We used a machine-learned model to estimate what the named method would give for every value below; these are not calculations or measurements. Some random noise has been added.

Estimated HSE06 | the Na_Ge-Na_i complex in germanium (Ge) | binding energy (positive if they attract) (between neutral defects) | 1.6 eV
In this work, the bulk-to-interface segregation energy for interstitial Zn in the interfacial region of Er<sub>5</sub>Si<sub>3</sub>/Si(001) (remark: an idealized interface) at the estimated r2SCAN level is -2.5 eV.
We consider bromine on the oxygen site complexed with a fluorine interstitial defect in B4 zinc oxide, for which the estimated HSE06 E_bind for neutral defects (positive = bound) is 1.6 eV.
The bulk-to-interface transfer energy (dopant energy at the best interface site minus that in the semiconductor) for one Nb atom in an interstitial position located at the SiGe(001)/amorphous SrO boundary (remark: an idealized interface; a learned potential made the glass), according to estimated r2SCAN, is -2.24 eV.
Using estimated HSE06, we find that the complex binding energy for neutral pair from neutral constituents (> 0 is attractive) for a C substitutional on Ga neighboring a Li interstitial defect in cubic gallium arsenide is about 0.38 eV.
